Wherever a method is named below, the value is a machine-learned estimate of what it would give, not a calculation or measurement. Some random noise has been added.

Our ML-predicted r2SCAN estimate of the segregation energy per dopant atom for the C_i defect placed at the amorphous HfO2-on-Si3Ge(001) interface (remark: an idealized interface; a learned potential made the glass) is about -0.4 eV.
With the ML-predicted r2SCAN functional, the segregation energy (minimum dopant energy over interface sites minus its energy within the semiconductor) for the Cu3Se2/Si(110) interface with substitutional As on the Si site (remark: an idealized interface) works out to -1.0 eV.
For the Ga_Ge substitutional defect where Zr2Si meets Ge(111) (remark: an idealized interface), the interface segregation energy (lowest-energy interface site minus semiconductor bulk site) expected from ML-predicted r2SCAN is about -0.33 eV.
For reference, the ML-predicted r2SCAN bulk-to-interface segregation energy for substitutional P on the Ge site at the interface of Ni3Ge (Cu3Au type) on Ge(110) (remark: an idealized interface) is -1.5 eV.
What does ML-predicted r2SCAN give for the interface segregation energy of In occupying one Si site at the junction of amorphous Hf0.7Al0.3O1.59N0.18 and SiGe(001) (remark: an idealized interface; a learned potential made the glass)? -0.3 eV.
The short answer is that the ML-predicted r2SCAN minimum segregation energy (interface minus semiconductor interior, at the most favourable site) for an extra Mo atom between lattice sites at the buried interface of Rh-covered Si(001) (remark: an idealized interface) is -2.32 eV.
The ML-predicted r2SCAN segregation energy (negative when the best interface site is more stable than a site inside the semiconductor) for the Al interstitial at the interface between Ir2Si and Si(110) (remark: an idealized interface) is -2.8 eV.
Going by ML-predicted r2SCAN, the dopant segregation energy for an interface between amorphous AlO1.29N0.14 and Si(001) containing Al at a site normally held by Si (remark: an idealized interface; a learned potential made the glass) should be about -1.2 eV.
At the ML-predicted r2SCAN level, the best-site segregation energy for an interstitial Mn atom where amorphous Hf2La2O7 meets Si(001) (remark: an idealized interface; a learned potential made the glass) is about 0.1 eV.
System: the amorphous Dy2O3/SiGe(001) interface with the Pd interstitial (remark: an idealized interface; a learned potential made the glass); functional: ML-predicted r2SCAN; interfacial segregation energy: -0.7 eV.
[ML-predicted r2SCAN] The segregation energy (best interface site versus semiconductor bulk, negative values favour pile-up) for the Nb2Se3/Si(110) heterointerface hosting one H atom in an interstitial position (remark: an idealized interface) is -1.3 eV.
The ML-predicted r2SCAN value of the best-site segregation energy (interface minus semiconductor interior) for Zr at an interstitial site where WSi2 (MoSi2 type) meets Ge(001) (remark: an idealized interface) is about -3.5 eV.
